Estimated by a model fitted to DFT

| formula | space group | case | functional | remark | result |
|---|---|---|---|---|---|
| monoclinic ZrO2 | P21/c | one Nb atom in place of a host Zr atom immediately neighbouring Mg substituting for Zr | ML-predicted HSE06 | shallow levels aren't counted | CBM-referenced depth of ε(+1/-1) 4.04 eV |
| wurtzite GaN | - | single W atom replacing Ga adjacent to substitutional Nb on the Ga site | ML-estimated HSE06 | shallow levels aren't counted | +5/+4 thermodynamic level below the CBM 2.68 eV |
| rock-salt TiN | - | Sr_Ti + V_Ti complex | ML-predicted r2SCAN | - | long-range migration barrier 3.77 eV |
| hexagonal La2O3 | - | single I atom replacing O directly beside the Ag_La substitutional defect | estimated HSE06 | - | neutral-state association energy 5.39 eV |